# A fitted model's guesses (not calculations)

## Hf2RuPdBi2 [I-42d], Si_Bi, in the growth that favours it most
ML-r2SCAN with HSE06 band edges results
remark: further charges may be stable
formation energy with Fermi level in mid gap: 1.23 eV

## Cd2SnGeP4 [I-4], Si_Ge, in the growth that favours it most
ML-r2SCAN with HSE06 band edges results
remark: further charges may be stable
formation energy with Fermi level in mid gap: 0.02 eV

## In4AsP3 [P63mc], interstitial H
an ML model of the study of a defect (r2SCAN+rVV10, against HSE06's band edges) results
remark: further charges may be stable
defect's formation energy in mid-gap, under the growth that favours it: 1.63 eV

## pyrochlore Lu2Sn2O7, P_Sn, in the growth that favours it most
ML-r2SCAN with HSE06 band edges results
remark: further charges may be stable
formation energy with Fermi level in mid gap: 0.23 eV

## K4CdAsP [Cm], Er_As, in the growth that favours it most
ML-r2SCAN+rVV10 with HSE06 band edges results
remark: further charges may be stable
formation energy with Fermi level in mid gap: 3.00 eV

## MgZnS2 [Pmc21], Nd on Zn's site, in the growth that favours it most
ML-r2SCAN with HSE06 band edges results
remark: further charges may be stable
formation energy with Fermi level in mid gap: 0.97 eV

## BaSr3F8 [Pm-3m], Pr on Sr's site, in the growth that favours it most
ML-r2SCAN with HSE06 band edges results
remark: further charges may be stable
formation energy with Fermi level in mid gap: -2.70 eV

## Ag2CdGeTe3Se [Cm], Pd_i
an ML model of the study of a defect (r2SCAN+rVV10, against HSE06's band edges) results
remark: further charges may be stable
defect's formation energy in mid-gap, under the growth that favours it: 1.35 eV

## Y6WO12 [R-3], Zr_Y, in the growth that favours it most
ML-r2SCAN with HSE06 band edges results
remark: further charges may be stable
formation energy with Fermi level in mid gap: -0.83 eV

## MgHgZn2Se4 [I-42m], Cu_Zn, in the growth that favours it most
ML-r2SCAN+rVV10 with HSE06 band edges results
remark: further charges may be stable
formation energy with Fermi level in mid gap: 0.37 eV

## BaTe [Fm-3m], I_Te, in the growth that favours it most
ML-r2SCAN+rVV10 with HSE06 band edges results
remark: further charges may be stable
formation energy with Fermi level in mid gap: -1.08 eV

## TbErAg2S4 [Cmm2], terbium antisite on the silver site, Δμ at the growth limit of lowest defect ΔH_f
ML-r2SCAN with HSE06 band edges results
remark: further charges may be stable
formation energy with Fermi level in mid gap: 2.28 eV